Estimates, from a fitted model

Columns: ML-estimated average atomic volume [Å³]; ML-estimated room-temperature thermal conductivity [W/(m K)]; ML-estimated polycrystalline shear modulus [gigapascals]
AgBW4Cl4O12 (Cc): 16.1 1.1 17.9
C12H6NiN4: 12.0 5.3 12.5
AlSeBrO4: 16.8 2.2 21.4
GaAgSiO4: 13.7 2.0 26.3
NbErSr2O6: 13.9 2.4 76
Rb2TeAg6SeO10: 16.1 0.69 17.3
HgCr1.97Al0.03O4: 11.5 4.7 51
Yb4Si1.2Ge0.8S3O7: 14.0 2.6 57
PdH5F2SI5: 22 1.0 5.6
Mn2TeCl2O3: 18.2 1.5 18.6
Cl0.95Br0.05: 28 1.1 3.92
Bi0.14Y0.86VO4 (I41/amd): 13.6 6.4 47.5
BaNaBeSi2S6F: 21 1.0 20.5
CoSr2C2SO10: 12.2 1.8 30.6
Li2NaH4Se2NO8: 11.6 1.0 14.5
V4CuK2O12: 14.5 2.0 23.0
LiHoS2O8: 12.1 2.7 32.3
SiCu2O4: 10.6 5.4 54
Rb5AsP4Se12: 31 0.69 7.2
Li3.56Cr1.44TeO6: 10.7 1.8 44.9
GdCu4.8Ni0.2 (P6/mmm): 14.8 42 43.4
CdVGd2O6: 12.7 2.2 56
Ca0.91Fe0.09O: 13.8 5.2 71
LiBAs4O8: 14.0 1.6 17.7
IrTl7Sr2: 27 16 17.9
CuRbHSeO5 (P21/m): 14.1 1.7 16.5
HoLiS2: 20 2.9 32.7
Ag2Ru: 15.8 46 52
Fe3ReO8: 10.7 6.3 75
BLi3: 15.0 22 15.6
W2CdTmO8: 12.5 2.5 46.3
Ni2Cu2TeBr10: 28 0.9 8.7